Estimates, from a fitted model

compound | ML-estimated high-frequency relative permittivity
Hf0.7Y0.3O1.9 = 4.2
Gd2CuS4 [No. 139] = 8
Ag1.9404Cu0.0196S = 9
GeRh4S8 = 14
Lu3Mn3Si2As3O7 = 6.4
CaP = 7.0
Zn2Cr2Se5 = 9
TmHoSnO5 = 3.8
Mg4Ni3O7 = 3.7
InO8P2Tb = 3.0
KGa = 11
Ge0.46O2Sn0.54 = 3.9
BrCl3 = 3.9
Al0.5888C0.0512In0.13Ga0.23N = 4.5
CI3 = 5.2
BaHg2P2 = 12
HgCrO4 = 4.7
LaNbV2O9 = 4.3
PbBr4 = 4.8
P2S3 = 5.7
Al3MoP5 = 12
Tl3GaFeSe7 = 9
SeMo2CoO4 = 7.6
Ba2Sr2Fe12O22 = 4.5